Machine-learning estimates, not calculations

## β-Si3N4 [P63/m], B occupying one Si site as a nearest neighbour of substitutional Sn on the Si site
ML-HSE06 results
remark: shallow levels aren't counted
transition level above valence band (0/-1): 0.9 eV

## 2H-MoS2 [P63/mmc], nearest-neighbor pair of a Li atom at an interstitial site and a Si atom occupying a Mo site
ML-HSE06 results
remark: shallow levels aren't counted
0/-1 ionization level above the VBM: 0.25 eV

## theta-Al2O3 [C2/m], Ta-on-Al substitution immediately neighbouring Ge at a site normally held by Al
ML-HSE06 results
remark: shallow levels aren't counted
energy of the +3/+2 transition above the valence band top: 3.53 eV

## polar orthorhombic HfO2 [Pca21], C_O-Se_O pair
ML-predicted HSE06 results
remark: shallow levels aren't counted
E(0/-2) − E_VBM: 3.68 eV

## C [Fd-3m], S_C-Cl_i pair
estimated HSE06 results
remark: shallow levels aren't counted
transition level above valence band (+2/+1): 0.88 eV

## rutile SnO2, complex of S on the O sublattice and P substituting for Sn at nearest-neighbour separation
ML-estimated HSE06 results
remark: shallow levels aren't counted
transition level above valence band (+3/+1): 1.16 eV

## zinc-blende GaAs, substitutional Al on the Ga sublattice next to F in place of one As atom
ML-predicted HSE06 results
remark: shallow levels aren't counted
thermodynamic charge transition level (0/-2) from the valence band: 1.28 eV

## wurtzite BeO [P63mc], extra, interstitial lithium atom beside a sulfur atom occupying an oxygen site
ML-estimated HSE06 results
remark: shallow levels aren't counted
ε(+1/-1) − E_V: 7.85 eV